In place of calculations or measurements, all entries below give a machine-learned model's estimate of what the named method would yield. Some random noise has been added.

For reference, the ML-estimated HSE06 defect binding energy (pair and separate parts all uncharged, positive means bound) for Sn on the Al sublattice in the first coordination shell of the V_Al defect in wurtzite AlN is about 3.8 eV.
The ML-estimated r2SCAN functional places the bulk-to-interface transfer energy (dopant energy at the best interface site minus that in the semiconductor) for the Mn_i defect located at the Si(001)/TaGe2 boundary (remark: an idealized interface) at about -1.8 eV.
The entry for the Co(0001)/delafossite-type PtCoO2(01-12) stack with Al at a dose of 5.8e14 cm^-2 between the layers (remark: not checked against measurements) records the ML-estimated r2SCAN relaxed work of adhesion as 2.18 J/m².
Method: ML-estimated r2SCAN+rVV10; property: relaxed adhesion energy (work per area to split the interface, minimized over which surface keeps the impurity); structure: Ni(111) on lithium niobate-type LiTaO3(11-20) with 1.1e15 C atoms per square centimetre between them (remark: this method failed a lab check: a work of adhesion's change between two substrates); value: 0.9 J/m².
